Estimates, from a fitted model

For each compound: ML-estimated band gap [eV]; ML-estimated formation enthalpy [eV/atom]
Nd1.5Gd0.5TeO6 = 4.13, -2.8
Fd-3m CdEr2O4 = 4.09, -3.2
NaAl0.1Fe0.9O2 = 2.56, -1.9
Rb3BiTe3 = 1.27, -0.9
Ni3I2O2 = 2.12, -0.79
Rb2EuZrS4 = 1.95, -1.9
Ba2V4(SO6)3 = 2.06, -2.3
BaMnSO = 2.33, -2.2
KHfPSe4 = 1.81, -1.0
P21/c CsYO2 = 4.78, -3.0
Cmcm CrVS4 = 0.56, -0.9
Pb2MnHf2S6O = 1.63, -1.4
MgCoMnS4 = 1.11, -0.9
TlBiAs0.15P1.85S6 = 1.82, -0.40
B0.8Ga0.2Sb = 1.16, 0.12
BaGa2SnTe6 = 0.87, -0.70
BN0.98O0.02 = 6.03, -1.4
Sc0.4Yb1.6O3 = 4.63, -3.8
NdSrCuTe3 = 1.34, -1.4
Sr9Zn2Se4S7 = 3.23, -2.1
SnS0.4O0.6 = 1.04, -1.1
H2Mn4Se9Si2 = 2.53, -0.62
Xe0.95Al0.05 = 8.03, -0.55
Ni1.4Cu0.6PbO2 = 1.37, -0.9
GdV2SbO8 = 2.12, -2.6
C2/c Na0.12Li5.88Zr2O7 = 5.46, -2.9
AgSc0.15In0.85Te2 = 1.02, -0.38
EuCrCuS3 = 1.32, -1.3
Ag0.98Cu0.02GaGeS4 = 2.85, -0.59
Cs0.35Rb0.65SnI3 = 1.47, -1.0
MgO0.99S0.01 = 7.61, -3.1
BaMg2As2 = 1.55, -1.1